Approximate values from a learned model for possibly hypothetical materials

ML-r2SCAN meta-GGA gives FeCo3Ge in R-3m, rhombohedral a mean linear thermal expansion at 300 K of 10.4 ppm/K. ML-r2SCAN meta-GGA predicts that CoRuCu in P3m1, trigonal has a mean linear thermal expansion at 300 K of 11.2 ppm/K.